Surrogate-model predictions for materials that may not exist (not calculations)

With ML-DFT (r2SCAN), we obtain for HfNa2SeO6 (110) (P-43n) an ionization energy of 6.5 eV.